Surrogate-model predictions

Formula & Space group & Case & Theory & Result \\
\hline
monoclinic HfO2 & - & complex of C substituting for Hf and Si on the Hf site & ML-predicted HSE06 & binding energy, neutral complex from neutral partners 1.17 eV \\
diamond-cubic Ge & Fd-3m & extra, interstitial O atom beside O at a Ge site & ML-predicted HSE06 & binding energy (positive if they attract) (O_Ge(+2) + O_i(0) → O_Ge–O_i(+2)) 0.95 eV \\
monoclinic ZrO2 & - & As on the Zr site next to La replacing a Zr atom & ML-estimated HSE06 & binding energy (positive if they attract) (As_Zr(+1) + La_Zr(+1) → As_Zr–La_Zr(+2)) 0.68 eV \\
α-Al2O3 & - & substitutional F on the O sublattice paired with Sr in place of one Al atom & ML-HSE06 & neutral-state association energy 8.01 eV \\
Si & - & complex formed by O at an interstitial site and vanadium at an interstitial site & ML-hybrid DFT (HSE06) & E_bind (E_F at the CBM, isolated defects minus complex) 0.66 eV \\
bixbyite In2O3 & Ia-3 & Ca occupying one In site directly beside substitutional P on the In site & ML-HSE06 & complex binding energy, Ca_In(0) + P_In(+2) → Ca_In–P_In(+2) 0.91 eV \\
wurtzite GaN & - & Na on Ga's site next to interstitial H & estimated HSE06 & binding energy (attraction positive) for Na_Ga(-1) + H_i(+1) → Na_Ga–H_i(0) 1.82 eV \\
alpha-quartz SiO2 & - & Zn on Si's site next to a vacancy of Si & ML-predicted HSE06 & defect-pair binding energy for Zn_Si(-1) + v_Si(0) → Zn_Si–v_Si(-1) 2.15 eV \\
zinc-blende GaAs & - & single Al atom replacing Ga adjacent to the Zr-on-Ga substitution & ML-HSE06 & stabilization energy of the pair in Al_Ga(0) + Zr_Ga(+1) → Al_Ga–Zr_Ga(+1) -0.01 eV \\
HfZrO4 & Pc & Cd_Zr substitutional defect paired with an extra Be atom between lattice sites at nearest-neighbour distance, an ordered alloy & surrogate HSE06 & binding energy for all-neutral constituents 8 eV \\
4H-SiC & - & single F atom replacing C and the Ni-on-C substitution side by side & surrogate HSE06 & energy lowering upon pairing, F_C(+1) + Ni_C(-2) → F_C–Ni_C(-1) 2.24 eV \\
hexagonal La2O3 & P-3m1 & C-on-O substitution and one Cu atom in place of a host La atom side by side & ML-predicted HSE06 & binding energy (positive if they attract) (C_O(-1) + Cu_La(-2) → C_O–Cu_La(-3)) 0.7 eV \\
w-AlN & - & nearest-neighbour pair of Mg substituting for Al and W substituting for Al & ML-predicted HSE06 & energy lowering upon pairing, Mg_Al(-1) + W_Al(+2) → Mg_Al–W_Al(+1) 1.05 eV \\
2H-MoS2 & P63/mmc & Ti in place of one Mo atom paired with Zr at a Mo site & estimated HSE06 & binding energy with the Fermi level at mid-gap -0.53 eV \\